Surrogate-model predictions

{"formula": "NdGa2(0001)/tantalum dioxide (100)", "xc": "surrogate r2SCAN+rVV10", "ideal work of separation (W_sep) [J m-2]": 1.88}
{"formula": "SrHg(100)/zinc indium selenide (100)", "xc": "surrogate r2SCAN+rVV10", "remark": "this method failed a lab check: work of separation", "ideal work of separation (W_sep) [J m-2]": 1.8}
{"formula": "nickel nitride (11-21)/MgTe2O5(001)", "xc": "surrogate r2SCAN+rVV10", "remark": "this method failed a lab check: work of separation", "ideal work of separation (W_sep) [J m-2]": 0.72}
{"formula": "Fm-3m TiC(100) on Pmmn Ag3Sn(100)", "xc": "surrogate r2SCAN+rVV10", "ideal work of separation (W_sep) [J m-2]": 1.52}
{"formula": "tin(100) on top of zirconium monosilicide (210)", "xc": "surrogate r2SCAN+rVV10", "remark": "this method has passed no lab check, and failed one on pairs that react", "separation work [J m-2]": 1.64}
{"formula": "LiPb(11-20)/trinickel boride (010)", "xc": "surrogate r2SCAN+rVV10", "ideal work of separation (W_sep) [J m-2]": 2.59}
{"formula": "NdZn(111)/VIr3(111)", "xc": "surrogate r2SCAN+rVV10", "ideal work of separation (W_sep) [J m-2]": 3.67}
{"formula": "palladium monotelluride (0001)/pentatitanium trisilicide (10-11)", "xc": "surrogate r2SCAN+rVV10", "ideal work of separation (W_sep) [J m-2]": 3.56}
{"formula": "I41md NbAs(001) on P63/mmc Ru(10-10)", "xc": "surrogate r2SCAN+rVV10", "ideal work of separation (W_sep) [J m-2]": 5.42}
{"formula": "Ir4Si5(100)/LaPb3(111)", "xc": "surrogate r2SCAN+rVV10", "ideal work of separation (W_sep) [J m-2]": 1.78}
{"formula": "BaAg2(011)/PdHg(101)", "xc": "surrogate r2SCAN+rVV10", "ideal work of separation (W_sep) [J m-2]": 1.54}
{"formula": "indium antimonide (110)/scandium(III) sulfide (001)", "xc": "surrogate r2SCAN+rVV10", "ideal work of separation (W_sep) [J m-2]": 0.37}
{"formula": "Pca21 Bi2MoO6(110) on Fm-3m CaS(100)", "xc": "surrogate r2SCAN+rVV10", "ideal work of separation (W_sep) [J m-2]": 0.74}
{"formula": "Ti6O(0001)/silica(101) [I-42d]", "xc": "surrogate r2SCAN+rVV10", "remark": "this method failed a lab check: work of separation", "ideal work of separation (W_sep) [J m-2]": 3.47}
{"formula": "Pt3Sn(111) on top of B-terminated aluminum diboride (0001)", "xc": "surrogate r2SCAN+rVV10", "remark": "this method has passed no lab check, and failed one on pairs that react", "separation work [J m-2]": 2.27}
{"formula": "iron monostannide (20-21)/Pd3Te2(110)", "xc": "surrogate r2SCAN+rVV10", "ideal work of separation (W_sep) [J m-2]": 2.2}
{"formula": "platinum(001) on top of diniobium carbide (0001)", "xc": "surrogate r2SCAN+rVV10", "remark": "this method has passed no lab check, and failed one on pairs that react", "separation work [J m-2]": 6.56}
{"formula": "P-6m2 WC(11-20) on F-43m CdSe(111)A", "xc": "surrogate r2SCAN+rVV10", "remark": "this method failed a lab check: work of separation", "ideal work of separation (W_sep) [J m-2]": 1.43}
{"formula": "cadmium(0001) on top of brookite-structured titanium dioxide (110)", "xc": "surrogate r2SCAN+rVV10", "remark": "this method failed a lab check: a work of adhesion's change between two substrates", "separation work [J m-2]": 0.55}
{"formula": "dinickel silicide (001)/tungsten carbide (11-20)", "xc": "surrogate r2SCAN+rVV10", "ideal work of separation (W_sep) [J m-2]": 4.96}
{"formula": "vanadium diboride (10-12)/HgCdO2(010)", "xc": "surrogate r2SCAN+rVV10", "remark": "this method failed a lab check: work of separation", "ideal work of separation (W_sep) [J m-2]": 3.24}
{"formula": "protactinium nitride (100)/titanium carbide (100)", "xc": "surrogate r2SCAN+rVV10", "ideal work of separation (W_sep) [J m-2]": 2.54}
{"formula": "TaMoN(001)/CuMnAs(001)", "xc": "surrogate r2SCAN+rVV10", "ideal work of separation (W_sep) [J m-2]": 1.99}
{"formula": "Im-3m Na(110) on R32 Ni3S2(21-31)", "xc": "surrogate r2SCAN+rVV10", "ideal work of separation (W_sep) [J m-2]": 1.47}